Task: estimate the ML-r2SCAN result for 3C-SiC (110) with an Yb3Si5 overlayer.
Answer: interface energy 2.29 J/m²

Task: estimate the ML-r2SCAN result for Si (001) with an Y5Ge3 overlayer.
Answer: interface energy 0.26 J/m²

Task: estimate the ML-r2SCAN result for ZnO (0001) with an YNi3 overlayer.
Answer: interface energy -3.40 J/m²

Task: estimate the ML-r2SCAN result for Lu on F-terminated diamond(111).
Answer: interface energy -6.10 J/m²

Q: What does ML-r2SCAN give for Nb3Pb on N-terminated diamond(001)?
A: The interface energy is 2.34 J/m².

Q: What does ML-r2SCAN give for ZnTe (001) with a Ta2Si overlayer?
A: The interface energy is 1.48 J/m².

Q: What does ML-r2SCAN give for 3C-SiC (110) with a VGe2 overlayer?
A: The interface energy is 2.41 J/m².

Q: What does ML-r2SCAN give for InAlP2 (001) with an Au overlayer?
A: The interface energy is 0.41 J/m².

Q: What does ML-r2SCAN give for HfGe on O-terminated diamond(001)?
A: The interface energy is -4.63 J/m².

Q: What does ML-r2SCAN give for AlN (0001) with an Yb overlayer?
A: The interface energy is 1.25 J/m².

Task: estimate the ML-r2SCAN result for CdS (10-10) with a C49-TiSi2 overlayer.
Answer: interface energy 0.30 J/m²

Task: estimate the ML-r2SCAN result for 3C-SiC (110) with a TaRh3 overlayer.
Answer: interface energy 2.00 J/m²